Estimates for ideal, clean interfaces

Within ML-estimated r²SCAN+rVV10, a film of Pm-3m ScRh3(110) on R-3 CaPtF6(01-12) (remark: this method failed a lab check: work of separation) is found to have a work of interfacial separation of 2.77 J m-2. a film of Pna21 MgSiN2(010) on F-43m BeS(110) was studied in ML-estimated r²SCAN+rVV10, where its work of interfacial separation equals 0.93 J m-2. Cd(0001) in contact with Al2O3(11−20) (corundum type) was studied in ML-estimated r²SCAN+rVV10 (remark: this method failed a lab check: a work of adhesion's change between two substrates), where its work of separation (WoS) equals 0.52 J m-2. P-6m2 TaN(10-10) on Pnma SrRuO3(010) was studied in ML-estimated r²SCAN+rVV10, where its work of interfacial separation equals 2.41 J m-2. Within ML-estimated r²SCAN+rVV10, a film of Fd-3m LuRh2(110) on R-3 ZnTiO3(10-14) (remark: this method failed a lab check: work of separation) is found to have a work of interfacial separation of 2.63 J m-2. Au(111) in contact with anti-CdI2-type Ta2C(0001) was studied in ML-estimated r²SCAN+rVV10 (remark: this method has passed no lab check, and failed one on pairs that react), where its work of separation (WoS) equals 4.14 J m-2. a film of P-42m AgIn5Se8(001) on I-42d CdGeAs2(100) was studied in ML-estimated r²SCAN+rVV10, where its work of interfacial separation equals 0.5 J m-2. Within ML-estimated r²SCAN+rVV10, a film of Fm-3m Na2O(111) on Fm-3m HgF2(111) is found to have a work of interfacial separation of 1.47 J m-2. a film of Pm-3m HoRh(111) on I4/mcm Ir3Si(110) was studied in ML-estimated r²SCAN+rVV10, where its work of interfacial separation equals 4.43 J m-2. Within ML-estimated r²SCAN+rVV10, a film of Cmce Ga(001) on P6/mmm SrPd5(11-21) is found to have a work of interfacial separation of 3.07 J m-2. a film of Fm-3m Pt(100) on P4/nmm PbBrF(001) was studied in ML-estimated r²SCAN+rVV10 (remark: this method failed a lab check: work of separation), where its work of interfacial separation equals 0.81 J m-2. Within ML-estimated r²SCAN+rVV10, a film of Fm-3m NiSi2(110) on F-43m BeSe(110) (remark: this method failed a lab check: work of separation) is found to have a work of interfacial separation of 0.56 J m-2.